* amorphous Nb87Al13 oxide: ML-r²SCAN with HSE06's shift (remark: a learned potential made the glass; this method failed a lab check) estimated Tauc gap 4.2 eV
* amorphous K44Si29Na17Ge10 oxide: ML-r²SCAN with HSE06's shift (remark: a learned potential made the glass; this method failed a lab check) estimated Tauc gap 4.7 eV